# Predictions of a model fitted to DFT (not calculations)

| compound | symmetry | case | theory | remark | result |
|---|---|---|---|---|---|
| Sn₃PbSeS₃ | P1̄, #2 | - | ML-r²SCAN+rVV10 | - | formation energy from the elements -0.5 eV per atom |
| RaRuF₆ | R3̄m, #166 | - | ML-r2SCAN meta-GGA | - | effective mass of a hole (m*h) 26 m_e |
| O3Hf | Pmmm | (011) surface | ML-r2SCAN meta-GGA | - | γ_surf 0.7 J m-2 |
| SiGeON glass (32.5 at.% Si, 2.8 at.% Ge, 53.1 at.% O and 11.7 at.% N) | - | - | ML-r²SCAN+rVV10 | a learned potential made the glass | E_form -2.5 eV per atom |
| double perovskite La₂ZnPtO₆ | - | Ga_Zn | ML-DD-RSH-CAM | further charges may be stable | charge-state transition level (-/0) referenced to the VBM 3.3 eV |
| MgBe(SeO₄)₂ | P4̄, #81 | - | ML-r2SCAN meta-GGA | - | effective mass of a hole (m*h) 9 m_e |
| Si30H32Cl2Ca2N6O2S2 | C2/m | - | ML-r²SCAN+rVV10 | - | formation energy from the elements -0.4 eV per atom |
| Fe₉Co₁₇Al₆ | I4/mmm, #139 | - | ML-r2SCAN meta-GGA | - | elastic shear modulus 119 GPa |
| cubic MgO (100) deposited on rhombohedral Ba₃P₂O₈ (011̄5) | - | - | ML-r²SCAN+rVV10 with HSE06 band edges | - | hole barrier from the film into the substrate 1.3 eV |
| Zn₂Ti₃O₈ | P2₁/c, #14 | - | ML-r2SCAN meta-GGA | - | static k value 44 |
| SnBi₂SbN₇ | P1, #1 | - | ML-r²SCAN+U and HSE06 | - | static k value 29 |
| GaCrTi₃Se₈ | R3m, #160 | - | ML-r2SCAN meta-GGA | - | estimated VBM–CBM gap 0.0 eV |
| Cu₂Al₂Se₃S | C2, #5 | As_Se | an ML model of the study of a defect (r²SCAN, against HSE06's band edges) | further charges may be stable | ΔHf of the defect at EF = E_VBM + Eg/2 in its most favorable growth limit 0.6 eV |
| TiN(001) on TiSi2(111) (C54 structure) | - | - | ML-r²SCAN+rVV10 | this method failed a lab check | separation work 1.4 J m-2 |
| FeW on amorphous Al2O3 with 4.5 O/nm² between them | - | - | ML-r2SCAN meta-GGA | a learned potential made the glass | unrelaxed W_sep 2.1 J m-2 |
| F₃Co₂Sn₂ | Immm, #71 | V_F×, F-rich | ML-r2SCAN meta-GGA | - | E_form 3.8 eV |